Surrogate-model predictions

With ML-estimated r²SCAN+rVV10, we obtain for Cmcm Sr3Sn2O7(100) on Fd-3m Co3O4(100) a work of separation of 2.06 J/m².
With ML-estimated r²SCAN+rVV10, we obtain for V(110) on MgTiO3(0001) (ilmenite structure) (remark: this method failed a lab check: a work of adhesion's change between two substrates) a work of separation of 2.13 J/m².
Calculations on a tetragonal TiAl3(101)/cubic Laves phase LuIr2(111) junction with ML-estimated r²SCAN+rVV10 yield a work of separation of 4.5 J/m².
With ML-estimated r²SCAN+rVV10, we obtain for a cubic LaPb3(110)/hexagonal Co(10-10) junction a work of separation of 2.35 J/m².
With ML-estimated r²SCAN+rVV10, we obtain for F-43m InP(111)A on P-3m1 Ge2As2Te5(0001) a work of separation of 0.39 J/m².
Calculations on a rhombohedral GeSb2Te4(0001)/cubic CeO2(110) junction with ML-estimated r²SCAN+rVV10 yield a work of separation of 0.4 J/m².
With ML-estimated r²SCAN+rVV10, we obtain for a trigonal CaMg2N2(0001)/cubic SiC2N4(111) junction a work of separation of 1.53 J/m².
With ML-estimated r²SCAN+rVV10, we obtain for a TiSi2(010) [Cmcm]/orthorhombic BaI2(100) junction (remark: this method failed a lab check: work of separation) a work of separation of 0.63 J/m².
With ML-estimated r²SCAN+rVV10, we obtain for Pnma SrRuO3(100) on Pm-3m BaNbO3(110) a work of separation of 3.96 J/m².
Calculations on a monoclinic TaSe3(001)/rhombohedral NaTlO2(10-14) junction with ML-estimated r²SCAN+rVV10 (remark: this method failed a lab check: work of separation) yield a work of separation of 0.35 J/m².
With ML-estimated r²SCAN+rVV10, we obtain for a cubic Lu2Ti2O7(100)/tetragonal CdSnP2(110) junction a work of separation of 0.8 J/m².
Calculations on a trigonal CaMg2Sb2(0001)/rhombohedral CdCl2(0001) junction with ML-estimated r²SCAN+rVV10 yield a work of separation of 0.28 J/m².
Calculations on Pm-3m TlCl(100) on C2/c BiO2(100) with ML-estimated r²SCAN+rVV10 yield a work of separation of 0.8 J/m².
Calculations on a triclinic Mg2V2O7(001)/β-Li3Sb(100) junction with ML-estimated r²SCAN+rVV10 yield a work of separation of 1.02 J/m².
Calculations on Li2CO3(001) (zabuyelite structure) covered by Ni(111) with ML-estimated r²SCAN+rVV10 (remark: this method failed a lab check: a work of adhesion's change between two substrates) yield a work of separation of 0.5 J/m².
Calculations on P6222 TaGe2(0001) on P-3m1 Tm2O2S(0001) with ML-estimated r²SCAN+rVV10 (remark: this method failed a lab check: work of separation) yield a work of separation of 1.61 J/m².
Calculations on an orthorhombic MoP2(010)/trigonal SrZn2P2(10-11) junction with ML-estimated r²SCAN+rVV10 (remark: this method failed a lab check: work of separation) yield a work of separation of 0.8 J/m².
With ML-estimated r²SCAN+rVV10, we obtain for a cubic Co2MnSi(110)/tetragonal LaOF(100) junction (remark: this method failed a lab check: work of separation) a work of separation of 1.2 J/m².
Calculations on an orthorhombic CoB(001)/hexagonal Cd(0001) junction with ML-estimated r²SCAN+rVV10 yield a work of separation of 2.42 J/m².
Calculations on a tetragonal GeO2(100)/tetragonal Cu2CdSiTe4(001) junction with ML-estimated r²SCAN+rVV10 yield a work of separation of 0.38 J/m².
With ML-estimated r²SCAN+rVV10, we obtain for a monoclinic V2O5(001)/γ-Ca2GeO4(101) junction a work of separation of 0.63 J/m².
Calculations on a cubic Yb(100)/tetragonal Sn(100) junction with ML-estimated r²SCAN+rVV10 yield a work of separation of 1.85 J/m².
Calculations on a cubic LuPd(110)/NaCl-type ErAs(100) junction with ML-estimated r²SCAN+rVV10 yield a work of separation of 1.7 J/m².
Calculations on an α-Al(100)/face-centered cubic Rh(111) junction with ML-estimated r²SCAN+rVV10 yield a work of separation of 5.02 J/m².
With ML-estimated r²SCAN+rVV10, we obtain for LiYF4(101) (scheelite structure) covered by Ga(010) (remark: this method failed a lab check: a work of adhesion's change between two substrates) a work of separation of 0.38 J/m².
With ML-estimated r²SCAN+rVV10, we obtain for Ga-terminated Ti2GaC(0001) (211 MAX structure) covered by Ce(001) (remark: this method has passed no lab check, and failed one on pairs that react) a work of separation of 2.85 J/m².
With ML-estimated r²SCAN+rVV10, we obtain for an orthorhombic Hf3AlN(010)/orthorhombic Rb2P3(001) junction (remark: this method failed a lab check: work of separation) a work of separation of 0.62 J/m².
With ML-estimated r²SCAN+rVV10, we obtain for P63mc CdS(10-10) on P63mc PbI2(0001) [4H polytype] a work of separation of 0.21 J/m².
With ML-estimated r²SCAN+rVV10, we obtain for Pm-3m NbIr3(100) on I-4 Zr3Te(100) a work of separation of 4.65 J/m².
Calculations on a monoclinic Nb2Se3(10-1)/monoclinic Ga2Se3(010) junction with ML-estimated r²SCAN+rVV10 (remark: this method failed a lab check: work of separation) yield a work of separation of 0.3 J/m².
Calculations on an orthorhombic TaVO5(100)/orthorhombic InPO4(010) junction with ML-estimated r²SCAN+rVV10 yield a work of separation of 1.36 J/m².
With ML-estimated r²SCAN+rVV10, we obtain for a tetragonal Sn(110)/tetragonal TaMoN(001) junction a work of separation of 1.36 J/m².